Task: estimate the ML-r2SCAN+rVV10 result for a-BSiHfOx (B:Si:Hf = 53:39:8) (remark: a learned potential made the glass).
Answer: ρ 2.54 g cm⁻³

Q: What does ML-DFT-r2SCAN give for the ZrAg–AlSb(001) interface?
A: The interface energy per unit area is -0.02 J/m^2.

Task: estimate the ML-DFT-r2SCAN result for a dilute Pt solute in Rh (Fm-3m).
Answer: ΔH_sol (elemental solute reference) -0.08 eV

Task: estimate the ML-r2SCAN+rVV10 with HSE06 band edges result for WP2(010) [Cmc21] on La2Si2O7(001) [P21/c] (remark: this method failed a lab check).
Answer: electron injection barrier 3.35 eV

Q: What does ML-r2SCAN+rVV10 give for V3B4(001) [Immm]/CsPbCl3(100) [Pm-3m] (remark: this method failed a lab check)?
A: The work of separation (WoS) is 1.55 J/m^2.

Task: estimate the ML-DFT-HSE06 result for Mg3Lu4O9 (Cc).
Answer: total (electronic + ionic) dielectric constant 15.3

Task: estimate the ML-r2SCAN+rVV10 result for Rb2CuHCl6 (I4/mmm).
Answer: CBM effective mass 0.95 m0

Q: What does ML-r2SCAN+rVV10 with HSE06 band edges give for Im-3m Cr(110) on P63mc BeO(10-10) (remark: this method failed a lab check)?
A: The electron injection barrier is 4.76 eV.

Q: What does ML-DFT-r2SCAN give for amorphous Si18Sn9Sb7Se66 (remark: a learned potential made the glass)?
A: The static dielectric constant is 11.3.

Q: What does an ML model of a learned potential give for a-SiAlTaOx (Si:Al:Ta = 72:23:5)?
A: The ρ is 2.53 g cm⁻³.

Task: estimate the ML-r2SCAN+rVV10 result for In4Mo4S3O9 (R-3m) (temperature: 300).
Answer: average LTC at 300 K excluding isotope scattering, from r2SCAN Boltzmann transport calculations 3.9 W/m·K

Q: What does ML-DFT-r2SCAN give for Ag3PtF7 (Cm)?
A: The hole effective mass is 8.2 m0.

Q: What does ML-HSE06 + spin-orbit coupling give for In0.0625Al0.75Ga0.1875Sb/InAs on GaSb(001) (remark: this method failed a lab check)?
A: The CBO (InAs − In0.0625Al0.75Ga0.1875Sb) is -1.40 eV.

Q: What does ML-DFT-r2SCAN give for the W3Re/a-SiO2 interface (remark: a learned potential made the glass)?
A: The unrelaxed work of adhesion is 1.85 J/m^2.

Q: What does ML-DFT-r2SCAN give for Cd3UO6(21-34) (R-3)?
A: The γ_surf is 0.91 J/m^2.

Task: estimate the ML-DFT-PBEsol result for TaVRu (R3m).
Answer: bulk modulus B 256 GPa

Task: estimate the ML-DFT-r2SCAN result for Ru2Ir(023) (Cmcm).
Answer: γ_surf 3.08 J/m^2

Task: estimate the ML-r2SCAN+rVV10 result for C15H11MnN12 (P-1).
Answer: predicted energy gap 1.20 eV

Q: What does ML-r2SCAN+rVV10 give for AlHf3S6 (I41/amd)?
A: The formation energy from the elements is -1.60 eV atom⁻¹.

Q: What does ML-r2SCAN+rVV10 give for amorphous Ta65Nb23Si12 oxide (remark: a learned potential made the glass)?
A: The ρ is 6.06 g cm⁻³.

Q: What does ML-DFT-r2SCAN give for a-Si-Al-O-N (cation ratio Si:Al = 56:44, N/(N+O) = 0.23) (remark: a learned potential made the glass)?
A: The E_form is -2.50 eV atom⁻¹.

Q: What does ML-DFT-r2SCAN give for MoPt2B3 (Pmc21)?
A: The plasma energy is 3.93 eV.

Q: What does ML-DFT-r2SCAN give for Sc6Mn2CrRh5 (R3m)?
A: The predicted energy gap is 0.00 eV.

Task: estimate the ML-r2SCAN+rVV10 result for Cs2Na2SI2 (I4/mmm).
Answer: CBM effective mass 0.36 m0

Task: estimate the ML-DFT-r2SCAN result for K2Rb2SiO4 (R3) (remark: without LO-TO splitting).
Answer: highest Γ-point phonon frequency 884 cm-1

Q: What does ML-DFT-HSE06 give for amorphous Si50Al30Mg20 oxide (remark: a learned potential made the glass)?
A: The predicted E_gap (incl. tail states) is 5.51 eV.

Q: What does ML-r2SCAN with HSE06 band edges give for a Nb atom occupying a Si lattice site (Nb_{Si}) in Mg2Si2As3P (C2) (in the growth that favours it most) (remark: further charges may be stable)?
A: The defect formation enthalpy with the Fermi energy at midgap is 2.46 eV.

Task: estimate the ML-r2SCAN+rVV10 with HSE06 band edges result for Th2N2Te(101) [I4/mmm]/In4Se3(010) [Pnnm].
Answer: VBO (Th2N2Te − In4Se3) -0.12 eV

Q: What does ML-DFT-PBEsol give for Mo7Co3Al10(106) (P2/m)?
A: The work function Φ is 4.69 eV.

Q: What does ML-DFT-r2SCAN give for a neutral vacant Zn site (Va_{Zn}) in Cu2ZnGeS4 (I-42m) (Zn-rich)?
A: The defect formation energy is 2.03 eV.

Q: What does ML-DFT-r2SCAN give for As12Zn17(100) (I-43m)?
A: The work function Φ is 4.85 eV.

Q: What does ML-r2SCAN with hybrid band edges give for amorphous Zr0.7Pr0.3O1.85 on SiGe (remark: a learned potential made the glass; this method failed a lab check; 4f levels left out)?
A: The conduction band offset (barrier for electrons) is 1.83 eV.